Surrogate-model predictions

formula	symmetry	case	theory	result
corundum (Al2O3)	-	nearest-neighbor pair of silicon replacing an aluminum atom and a rhenium atom occupying an aluminum site	surrogate HSE06	binding energy at E_F = mid-gap -0.29 eV
InGaZnO4	P2/m	interstitial O atom with the Ag_In substitutional defect as its nearest neighbour, an ordered alloy	ML-estimated HSE06	defect-pair binding energy for Ag_In(0) + O_i(+1) → Ag_In–O_i(+1) 0.7 eV